Estimates, from a fitted model

For each compound: ML-estimated lattice thermal conductivity κ_L [W/(m K)]; ML-estimated CTE [ppm/°C]; ML-estimated volume per atom [Å³ per atom]; ML-estimated Youngs modulus [gigapascals]; ML-estimated Debye temperature [K]
TiCdAs₂ = 4.3 7.4 23.0 62 230
K7TaSe8Pd6S4 = 1.1 26 26.0 29.6 180
Ca₀.₈₃₃Sr₀.₁₄₇Fe₄Sb₁₂.₀₈ = 1.6 14 22.5 122 290
B4Cu5Yb2 (Fmmm) = 9 12 12.17 163 350
RbSb₂Te = 0.63 26 37.4 28.7 140
cubic VNiSn (F4̄3m) = 6.7 12 16.30 151 340
Eu3Al2As4 = 2.2 12 25.8 80 260
BaRbFe₄As₄ = 3.2 19 21.2 81 270
Pr₀.₂BiIn₀.₈Se₃ = 0.54 13 27.2 43.8 180
ScReSn = 6.7 10 18.94 182 310
SmBa3Sb3 (P63/mmc) = 0.9 14 38.2 49.9 180
OAs3P3 (Cm) = 4.2 14 21.8 43.9 240
Ca₅In₂Bi₆ = 0.9 20 31.0 46.0 150
RhB₃ = 23 7.5 8.44 332 690
NaLi₄Sb₂ = 1.3 29 20.7 45.8 290
orthorhombic Ba₅Ga₂Bi₆ (Pbam) = 0.67 18 37.3 43.9 150
Hg₀.₃Zn₀.₇S = 2.5 6.7 21.2 72 260
trigonal YbAs₂Be₂ (P3̄m1) = 9 11 17.40 128 350
CaGa₂As₂ = 4.8 12 22.8 99 310
V0.8Hf0.2Fe1.05Sb = 6.4 11 16.47 163 340
tetragonal EuPd₂Si₁.₅Ge₀.₅ (I4/mmm) = 4.2 14 17.97 115 260
BiCuO₂ = 3.8 8 16.07 68 240
TiTl = 5.7 14 19.92 122 250
Be₂Fe₃Cu₃Te₂Se₆ = 3.7 11 20.4 64 240